# Predictions of a model fitted to DFT for possibly hypothetical materials (not simulated directly)

ML-r²SCAN with spin–orbit coupling run on rhombohedral Rb₂Sr(SeO₃)₂ (space group R3̄m) finished: r2SCAN gap with the coupling = 4.90 eV
ML-r²SCAN with spin–orbit coupling run on C13H19BiO3 (space group P-1) finished: r2SCAN gap with the coupling = 3.47 eV
ML-r²SCAN with spin–orbit coupling run on Si18H14F4N2O2 (space group P-1) finished: r2SCAN gap with the coupling = 2.23 eV
ML-r²SCAN with spin–orbit coupling run on cubic ordered Zn₀.₇₅Hg₀.₂₅Se (space group P4̄3m) finished: r2SCAN gap with the coupling = 0.95 eV
ML-r²SCAN with spin–orbit coupling run on monoclinic BaNa₆Li₄As₄ (space group Cm) finished: r2SCAN gap with the coupling = 1.06 eV
ML-r²SCAN with spin–orbit coupling run on tetragonal RbMgH₂F (space group P4/mmm) finished: r2SCAN gap with the coupling = 3.46 eV
ML-r²SCAN with spin–orbit coupling run on monoclinic Ba₆Ti₂GeF₂₄ (space group C2/m) finished: r2SCAN gap with the coupling = 4.52 eV
ML-r²SCAN with spin–orbit coupling run on tetragonal Fr₂CsTa₃N₆ (space group I4̄2d) finished: r2SCAN gap with the coupling = 2.31 eV
ML-r²SCAN with spin–orbit coupling run on tetragonal Rb₂CdI₂Cl₂ (space group I4/mmm) finished: r2SCAN gap with the coupling = 2.61 eV
ML-r²SCAN with spin–orbit coupling run on monoclinic C₁₄H₁₀N₄O₆ (space group P2₁/c) finished: r2SCAN gap with the coupling = 2.04 eV
ML-r²SCAN with spin–orbit coupling run on monoclinic Ba₂RuOF₆ (space group Cc) finished: r2SCAN gap with the coupling = 0.60 eV
ML-r²SCAN with spin–orbit coupling run on orthorhombic C₈H₆ClNO (space group P2₁2₁2₁) finished: r2SCAN gap with the coupling = 3.39 eV
ML-r²SCAN with spin–orbit coupling run on monoclinic Li₂CdPdO₄ (space group P2/m) finished: r2SCAN gap with the coupling = 0.91 eV
ML-r²SCAN with spin–orbit coupling run on monoclinic C₁₇H₈Br₂O₃ (space group C2/c) finished: r2SCAN gap with the coupling = 2.26 eV
ML-r²SCAN with spin–orbit coupling run on orthorhombic Rb₂InBr₅ (space group Pnma) finished: r2SCAN gap with the coupling = 2.88 eV
ML-r²SCAN with spin–orbit coupling run on tetragonal LiAuGa₂Te₄ (space group P4̄m2) finished: r2SCAN gap with the coupling = 0.25 eV
ML-r²SCAN with spin–orbit coupling run on rhombohedral Ga₆As (space group R3̄m) finished: r2SCAN gap with the coupling = 0.21 eV
ML-r²SCAN with spin–orbit coupling run on monoclinic Hg₂TeBr₃ (space group P2₁/c) finished: r2SCAN gap with the coupling = 2.11 eV
ML-r²SCAN with spin–orbit coupling run on hydrogen chloride phase III finished: r2SCAN gap with the coupling = 6.61 eV
ML-r²SCAN with spin–orbit coupling run on trigonal PdThTe₂ (space group P3m1) finished: r2SCAN gap with the coupling = 1.00 eV
ML-r²SCAN with spin–orbit coupling run on tetragonal Ca₈As₅I (space group I4̄) finished: r2SCAN gap with the coupling = 1.79 eV
ML-r²SCAN with spin–orbit coupling run on hexagonal ordered MoTe₁.₅S₀.₅ (space group P6₃/mmc) finished: r2SCAN gap with the coupling = 0.36 eV
ML-r²SCAN with spin–orbit coupling run on tetragonal CsPClF₃ (space group I4̄2m) finished: r2SCAN gap with the coupling = 4.50 eV
ML-r²SCAN with spin–orbit coupling run on tetragonal Na₂SrCaHg₂Bi₂ (space group I4̄2d) finished: r2SCAN gap with the coupling = 0.25 eV